ML estimates for known or invented materials (not simulated directly)

compound & method & remark & interface separation energy [J/m^2] \\
\hline
Sr(111) on GeO2(100) (rutile structure) & ML-r²SCAN+rVV10 & this method failed a lab check & 2.52 \\
lanthanum (111) deposited on molybdenum dioxide (100) & ML-r²SCAN+rVV10 & this method failed a lab check & 2.75 \\
Pt$_{3}$Sn (111) deposited on rhodium silicide (110) & ML-r²SCAN+rVV10 & this method failed a lab check & 2.97 \\
Zn(0001) on Ta2O5(111) (B-type pentoxide structure) & ML-r²SCAN+rVV10 & this method failed a lab check & 0.49 \\
iron (110) deposited on tellurium dioxide (101) & ML-r²SCAN+rVV10 & this method failed a lab check & 2.05 \\
W(110) on Sc-ended ScB2(0001) (aluminium diboride structure) & ML-r²SCAN+rVV10 & this method failed a lab check & 4.11 \\
antimony (0001) deposited on B-ended ditungsten boride (001) & ML-r²SCAN+rVV10 & this method failed a lab check & 1.08 \\
platinum (111) deposited on palladium silicide (10$\bar{1}$1) & ML-r²SCAN+rVV10 & this method failed a lab check & 3.33 \\
copper (001) deposited on TiAl-ended Ti$_{3}$AlC (111) & ML-r²SCAN+rVV10 & this method failed a lab check & 4.09 \\
nickel (001) deposited on Si-ended pentatungsten trisilicide (110) & ML-r²SCAN+rVV10 & this method failed a lab check & 4.25 \\
titanium (0001) deposited on titanium monosilicide (001) & ML-r²SCAN+rVV10 & this method failed a lab check & 3.87 \\
iron (110) deposited on Ta-ended ditantalum boride (001) & ML-r²SCAN+rVV10 & this method failed a lab check & 4.98 \\
CuAu (101) deposited on antimony trioxide (100) & ML-r²SCAN+rVV10 & this method failed a lab check & 0.47 \\
palladium (111) deposited on sodium tantalate (120) & ML-r²SCAN+rVV10 & this method failed a lab check & 0.86 \\
antimony (0001) deposited on Al-ended Ta$_{2}$AlC (0001) & ML-r²SCAN+rVV10 & this method failed a lab check & 1.04 \\
TiN(001) on LaInO3(100) (orthorhombic perovskite structure) & ML-r²SCAN+rVV10 & this method failed a lab check & 1.86 \\
silver (001) deposited on Ti-ended titanium tin carbide (0001) & ML-r²SCAN+rVV10 & this method failed a lab check & 3.27 \\
Mg(0001) on Li2SiO3(100) (lithium metasilicate structure) & ML-r²SCAN+rVV10 & this method failed a lab check & 0.31 \\
nickel (001) deposited on lithium carbonate (001) & ML-r²SCAN+rVV10 & this method failed a lab check & 0.54 \\
chromium (110) deposited on Mo-ended trimolybdenum silicide (110) & ML-r²SCAN+rVV10 & this method failed a lab check & 4.35 \\
cobalt aluminide (110) deposited on lanthanum gallate (120) & ML-r²SCAN+rVV10 & this method failed a lab check & 1.52 \\
iron (110) deposited on V-ended vanadium diboride (0001) & ML-r²SCAN+rVV10 & this method failed a lab check & 5.34 \\
nickel monoaluminide (110) deposited on beryllium oxide (11$\bar{2}$0) & ML-r²SCAN+rVV10 & this method failed a lab check & 0.58 \\
niobium (110) deposited on tantalum disilicide (0001) & ML-r²SCAN+rVV10 & this method failed a lab check & 4.81 \\
rhenium (0001) deposited on Nb-ended niobium diboride (0001) & ML-r²SCAN+rVV10 & this method failed a lab check & 5.77 \\
Re(0001) on ZnO(11−20) (wurtzite structure) & ML-r²SCAN+rVV10 & this method failed a lab check & 1.87 \\
Os(0001) on N-ended Ta2N(11−21) (ε-Fe2N structure) & ML-r²SCAN+rVV10 & this method failed a lab check & 3.49 \\
iron (110) deposited on rhenium trioxide (110) & ML-r²SCAN+rVV10 & this method failed a lab check & 2.31 \\
molybdenum (110) deposited on hafnium nitride (001) & ML-r²SCAN+rVV10 & this method failed a lab check & 3.59 \\
Ir(001) on HfGeO4(001) (scheelite structure) & ML-r²SCAN+rVV10 & this method failed a lab check & 1.63 \\
cobalt (0001) deposited on dititanium nitride (101) & ML-r²SCAN+rVV10 & this method failed a lab check & 3.40 \\
palladium (111) deposited on tantalum(V) nitride (011) & ML-r²SCAN+rVV10 & this method failed a lab check & 1.93 \\